Compound, Symmetry, System, Method, Remark, Result
"melt-quenched amorphous Cr-La (39 at.% La, balance Cr)", -, -, ML-r2SCAN, a learned potential made the glass, ΔEf 0.30 eV/atom
Sc6Ge, P63/m, (0001) surface, ML-RPBE, -, RPBE-calculated hydrogen adsorption energy ΔE_H* -1.11 eV
ordered MgTe0.75Se0.25, R3m, -, ML-r2SCAN and r2SCAN+rVV10, -, high-frequency dielectric constant ε∞ 4.82
MgCd4Te5, R3m, -, ML-r2SCAN, without LO-TO splitting, highest phonon wavenumber at q = 0 (without LO–TO splitting) 264 cm⁻¹
RbCu2PaS4, C2/m, missing Cu atom, ML-DD-RSH-CAM, further charges may be stable, (0/−) thermodynamic transition level above the valence band edge 0.32 eV
Hf2Sn, Pnma, (112) surface, ML-RPBE, -, ΔE_CO* (RPBE) -2.57 eV
Na2(NO2)(NO3), P1, (001) surface, ML-r2SCAN, -, surface formation energy 0.18 J m-2
Ti5CoSn3, P63/mcm, (10-12) surface, ML-r2SCAN, -, WF 4.10 eV
SrZn2Si2O7, Cmcm, "interchange of one Si atom and one Zn atom, charge: 0", ML-r2SCAN, -, antisite pair formation energy (nearby sites) 2.35 eV
Hf3Rh5 on O-terminated diamond(001), -, -, ML-r2SCAN with HSE06 band edges, this method failed a lab check, n-type Schottky barrier height 3.44 eV
K2Ag2SiS4, Fddd, -, ML-r2SCAN+rVV10, -, predicted band-gap energy 2.53 eV
4H-SiC (000-1) covered by ScPd, -, -, ML-r2SCAN, -, interfacial energy 1.47 J m-2
3C-SiC (110) covered by Pd3Sn, -, -, ML-r2SCAN with HSE06 band edges, this method failed a lab check, n-type Schottky barrier height 0.65 eV
Ni4Cu3Al, P4/mmm, -, ML-r2SCAN, -, formation energy -0.17 eV/atom
Pd7In12, P3m1, -, ML-r2SCAN, -, formation energy -0.48 eV/atom
"AlAs1−xSbx (x = 0.125)/In0.5625Ga0.4375P0.375Sb0.625 heterojunction, (001) orientation, at the in-plane lattice constant of InP", -, -, ML-HSE06 + spin-orbit coupling, this method failed a lab check, ΔEc (In0.5625Ga0.4375P0.375Sb0.625 relative to AlAs0.875Sb0.125) -0.12 eV
double-layer AgGaAs2Se6, -, -, ML-r2SCAN+rVV10, this method failed a lab check, interfacial work of separation 0.278 J m-2
"melt-quenched amorphous Fe-Co-Al-Nb (29 at.% Co, 19 at.% Al and 11 at.% Nb, balance Fe)", -, -, ML-r2SCAN, a learned potential made the glass, mass per unit volume 7.22 g/cm³
Y2Ni2Ge, C2/c, -, ML-r2SCAN, -, predicted band-gap energy 0.00 eV
ordered Sn0.875Ge0.125O2, Immm, missing Sn atom, ML-HSE06, further charges may be stable, (+/0) thermodynamic transition level above the valence band edge 1.23 eV
glassy silicon boron lanthanum oxide (Si0.73B0.15La0.12O1.865), -, -, ML-r2SCAN+rVV10, a learned potential made the glass, Young's modulus E 56 GPa
"glassy SiAlScON (19.7 at.% Si, 11.9 at.% Al, 5.6 at.% Sc, 57.9 at.% O and 5 at.% N)", -, -, ML-r2SCAN, a learned potential made the glass, formation energy E_f -2.91 eV/atom
CaNi2Nb2, I4/mmm, (103) surface, ML-r2SCAN, -, Ead of H using r²SCAN -1.00 eV
AlN (10-10) covered by Rh, -, -, ML-r2SCAN, -, interfacial energy 2.66 J m-2
PdS2 (palladium disulfide), C2/c, interstitial H atom, "an ML model of the study of a defect (r2SCAN+rVV10, against HSE06's band edges)", further charges may be stable, "defect formation energy E_f (EF at midgap, most favorable chemical potentials) 1.12 eV"
LiMg2AlO4, Cmmm, -, ML-r2SCAN+rVV10, -, me* 0.42 m_0
Li2GaAlS4, I-4, (100) surface, ML-r2SCAN, -, IP 6.42 eV
TiMn3Co2Ge2, P-4m2, -, ML-r2SCAN, -, formation energy -0.27 eV/atom
MgAg4SnTe2O11, P213, "neutral O vacancy, O-rich", ML-r2SCAN+rVV10, -, E_form 2.07 eV
"AlP1−xSbx (x = 0.25)/AlP heterojunction, (001) orientation, at the in-plane lattice constant of Si0.625Ge0.375", -, -, ML-HSE06 + spin-orbit coupling, this method failed a lab check, ΔEv (AlP0.75Sb0.25 relative to AlP) 0.78 eV
AgBi4F13, I-4, -, ML-r2SCAN, -, me* 3.7 m_0
CoSi2 (110)–1L WSe2 interface, -, -, ML-r2SCAN+rVV10 with HSE06 band edges, this method failed a lab check, n-type Schottky barrier height 0.86 eV